Estimates, from a fitted model

# ML-estimated bandgap [eV]; ML-estimated mean atomic volume [Å³]; ML-estimated fusion temperature [kelvins]
Bi3Tl2O7I: 2.45 18.7 1030
Zn0.46Hg0.54Se: 0.74 26 1252
NiH2As2O7: 3.95 10.7 996
ZnPrCsSe3: 2.52 31 1427
Bi3Ba7S9F5: 1.63 26 1396
Sn2SbS1.7Te0.3I3: 1.45 34 679
CsYZnSe2.95S0.05: 2.50 30 1490
Pt2Sm5O12 (space group C2/m): 2.31 13.8 2283
Ta2Y5O12: 4.51 13.2 2543
ZnGe0.96Si0.04N2: 3.21 11.4 1774
In2Ce2BaGe2S11: 2.23 24 1422
Sn7Ag4Se16: 0.77 25 942
NiPSi: 0.65 13.4 1261
CsIn3O5: 2.90 15.6 1726
MoNdN3: 1.16 12.7 1802
In2EuSiSe6: 1.99 27 1216
Sr0.11Pb0.89Se: 0.46 29 1311
PbMo0.38W0.62O4: 3.63 14.9 1331
La3Ag0.82SnS5.25Se1.75: 2.23 25 1488
Zn0.93In0.07O: 3.17 12.2 1958
Zn2CoAg1.86Se0.6S1.4O2: 1.64 15.4 1293
NaSbAs2S5.1Se0.9: 1.84 24 682
Si0.99Sn0.01: 1.06 20 1561
Te0.99Re0.01O2: 3.40 14.8 999
CuAlTiSe3: 0.89 19.9 1256
Rh0.9Ir0.1S1.9: 0.66 15.6 1461
Al0.24Ga0.76N: 3.91 11.2 2271
NbCd2BO6: 3.60 11.7 1625
CsErTe0.06S1.94: 3.51 29 1854
Pb0.1Sn0.9S0.92: 1.05 25 982
CaMg1.6Sr0.4N2: 2.97 14.5 1649
SnKI2F: 2.41 34 638